Neither calculated nor measured, every value below is a machine-learned model's estimate of what the named method would find. Some random noise has been added.

For the binding energy (energy released when two neutral defects form a neutral pair) of substitutional C on the Si site and the Cd-on-Si substitution side by side in Si, ML-predicted HSE06 yields about 1.0 eV.
The ML-predicted HSE06 defect-pair binding energy for La on the Ge sublattice adjacent to one S atom in place of a host Ge atom in SiGe, ordered as zinc blende (the real alloy is random) (remark: all defects neutral) is 1.92 eV.
The binding energy (energy released when two neutral defects form a neutral pair) that ML-predicted HSE06 assigns to SiGe (F-43m) with one Sb atom in place of a host Si atom sitting right next to the O_i defect is about 0.28 eV.
The ML-predicted HSE06 functional places the interstitial trapping energy for Si (Fd-3m) containing H at an interstitial site attached to the TeV complex (remark: all defects neutral) at 2.2 eV.
The ML-predicted HSE06 prediction for the neutral-interstitial binding energy of the complex formed when interstitial W joins the dopant-decorated vacancy Te2V in silicon is 2.0 eV.
System: the first-neighbour pair formed by Cu occupying one Ge site and the Cu-on-Si substitution in SiGe, ordered as zinc blende (the real alloy is random); functional: ML-predicted HSE06; pair dissociation energy (energy needed to split the neutral pair into isolated neutral defects): 0.9 eV.
The ML-predicted HSE06 prediction for the complex binding energy (sum of the two neutral formation energies minus that of the neutral pair) of the nearest-neighbour configuration of Cu at an interstitial site and Y on a host lattice site in germanium is 2.7 eV.
For a system consisting of an interstitial Cu atom added to a vacancy with two Bi on neighbouring lattice sites in Ge (remark: all defects neutral), the ML-predicted HSE06 interstitial trapping energy is 2.2 eV.
Our ML-predicted HSE06 estimate of the pair stabilization energy (energy saved by combining two neutral defects into a neutral complex) for the nearest-neighbour pair of an interstitial Mo atom and one Ru atom in an interstitial position in germanium is 1.5 eV.
We consider the defect in Ge (Fd-3m) made by adding a single S interstitial to a vacancy whose nearest neighbours include two In (remark: all defects neutral), for which the ML-predicted HSE06 incremental interstitial binding energy is 3.9 eV.
Method: ML-predicted HSE06; property: pair dissociation energy (energy needed to split the neutral pair into isolated neutral defects); structure: Ta at a site normally held by Si as a nearest neighbour of Mn on the Si sublattice in SiGe, ordered as zinc blende (the real alloy is random); value: 1.22 eV.
The short answer is that the ML-predicted HSE06 trapping energy (energy released when the neutral cluster binds one more neutral interstitial) for Sc at an interstitial site attached to a vacancy decorated with one Sb on adjacent substitutional sites in Si (Fd-3m) is 3.2 eV.
